All results below come from a machine-learned surrogate that estimates what the named method would give; none is a calculation or measurement. Some random noise has been added.

In the case of the tungsten digermanide/germanium(111) interface with In occupying one Ge site (remark: an idealized interface), the interface segregation energy (referenced to the dopant inside the semiconductor, negative if the best interface site attracts it) from ML-estimated r2SCAN is -1.00 eV.
In this work, the complex binding energy (neutral defects, positive = bound) for a vacancy of Be next to B on Be's site in wurtzite BeO (P63mc) at the ML-estimated HSE06 level is 6.4 eV.
The ML-estimated r2SCAN number for the interfacial work of separation of the niobium(110)/magnesium titanate (10-14) (ilmenite type) boundary decorated with 6.7 atoms/nm² of N (remark: not checked against measurements) is about 1.5 J/m².
With the ML-estimated r²SCAN+rVV10 functional, the relaxed adhesion energy (work per area to split the interface, minimized over which surface keeps the impurity) for nickel monoaluminide (110) bonded to Ti-terminated titanium diboride (0001) (aluminium diboride type) with a sheet density of 5.7e14 C atoms per cm² in between (remark: this method has passed no lab check, and failed one on pairs that react) works out to 4.2 J/m².
Going by ML-estimated r2SCAN, the segregation energy (best interface site versus semiconductor bulk, negative values favour pile-up) for the Sc_i defect where tantalum diboride meets silicon(111) (remark: an idealized interface) should be about -2.5 eV.
In the ML-estimated HSE06 description of the F-Sr pair (F_O–Sr_La) in hexagonal lanthanum oxide, the pairing energy (neutral defects, positive means attraction) is 4.4 eV.
We report the ML-estimated HSE06 complex binding energy (neutral defects, positive means attraction) for interstitial Li next to interstitial Pt in zinc-blende SiGe (F-43m, an ordered alloy) as about 0.9 eV.
Based on ML-estimated r2SCAN, the impurity-modified work of separation for silver(111) in contact with ZrO2-terminated barium zirconate (001) (cubic perovskite type) across an interface containing 0.29 ML of Cl (remark: not checked against measurements) is estimated at about 0.4 J/m².
ML-estimated r²SCAN+rVV10 puts the work of separation after relaxation for cobalt(0001) on zirconia(-111) (baddeleyite structure) with 9.0 atoms of Si per square nanometre trapped beneath the film (remark: this method failed a lab check: a work of adhesion's change between two substrates) at 1.2 J/m².
